Surrogate-model predictions

We ran ML-estimated HSE06 hybrid DFT on Cl on O's site next to Zn on Mg's site in MgO [Fm-3m] and found that its binding energy (positive if they attract) (Cl_O(+1) + Zn_Mg(-1) + e⁻ → Cl_O–Zn_Mg(-1)) is 1.26 eV.